Calculated results with some random noise added

We ran approximate HSE06 on Y at a Zr site beside substitutional P on the Si sublattice in zircon, ZrSiO4 and found that its binding energy (positive if they attract) (P_Si(+1) + Y_Zr(0) → P_Si–Y_Zr(+1)) is 0.14 eV. When a nearest-neighbor pair of interstitial H and Mg replacing a Hf atom in Hf0.5Zr0.5O2 in hafnia's polar orthorhombic form, with Hf and Zr in alternate (001) planes is calculated with approximate HSE06 (remark: the host may rearrange around Mg_Hf(0)), the binding energy with pair and constituents neutral is 4.97 eV. When an In_Si substitution paired with Te substituting for Si in diamond cubic Si [Fd-3m] is calculated with approximate HSE06, the neutral-state association energy is 2.52 eV. When interstitial F and Ti substituting for Hf on neighbouring sites in monoclinic HfO2 [P21/c] is calculated with approximate HSE06 (remark: the host may rearrange around Ti_Hf–F_i(0); Ti_Hf–F_i can rearrange into a lower defect; the host may rearrange around F_i(0); F_i can rearrange into a lower defect), the binding energy for all-neutral constituents is -0.18 eV.